Machine-learning estimates, not calculations

At the ML-predicted r2SCAN+rVV10 level, P213 PdGa(100) on F-43m GaAs(100) (remark: this method failed a lab check: work of separation) shows a work of separation of 1.35 J/m².
According to ML-predicted r2SCAN+rVV10, P6422 TaSi2(10-11) on I4/mmm TiAl3(101) has a work of separation of 3.25 J/m².
According to ML-predicted r2SCAN+rVV10, hexagonal V2AlC(10-10) with a tetragonal Sn(101) overlayer has a work of separation of 1.82 J/m².
At the ML-predicted r2SCAN+rVV10 level, cubic LuRh2(111) with a cubic PrB6(111) overlayer shows a work of separation of 3.3 J/m².
According to ML-predicted r2SCAN+rVV10, P42/mnm MoO2(100) on P63/mmc AgAlO2(10-10) (remark: this method failed a lab check: work of separation) has a work of separation of 0.51 J/m².
According to ML-predicted r2SCAN+rVV10, tetragonal Cu2S(100) with a fcc Pd(110) overlayer (remark: this method failed a lab check: work of separation) has a work of separation of 1.93 J/m².
At the ML-predicted r2SCAN+rVV10 level, Cmce CoGe2(110) on Pm-3m FeNi3(110) shows a work of separation of 3.91 J/m².
According to ML-predicted r2SCAN+rVV10, tetragonal PaAs2(001) with a cubic LaSe(100) overlayer has a work of separation of 1.17 J/m².
According to ML-predicted r2SCAN+rVV10, orthorhombic VB(010) with a hexagonal V2AlC(0001) overlayer has a work of separation of 6.04 J/m².
According to ML-predicted r2SCAN+rVV10, tetragonal InGaAs2(100) [zincblende (110)] with a cubic Mo3Si(110) overlayer (remark: this method failed a lab check: work of separation) has a work of separation of 3.28 J/m².
At the ML-predicted r2SCAN+rVV10 level, orthorhombic CaCl2(100) with a cubic Fe(110) overlayer (remark: this method failed a lab check: work of separation) shows a work of separation of 0.76 J/m².
According to ML-predicted r2SCAN+rVV10, hexagonal VP(10-10) with a hcp Er(10-10) overlayer has a work of separation of 3.34 J/m².
At the ML-predicted r2SCAN+rVV10 level, body-centered tetragonal In(101) with an orthorhombic Hf3AlN(010) overlayer shows a work of separation of 3.02 J/m².
At the ML-predicted r2SCAN+rVV10 level, orthorhombic Ru5Si3(010) with a cubic VN(100) overlayer shows a work of separation of 2.01 J/m².
According to ML-predicted r2SCAN+rVV10, Im-3m Li(100) on C2/m Y2Si2O7(110) (remark: this method failed a lab check: work of separation) has a work of separation of 1.05 J/m².
At the ML-predicted r2SCAN+rVV10 level, orthorhombic CoGe2(111) with a cubic ScSb(100) overlayer shows a work of separation of 1.24 J/m².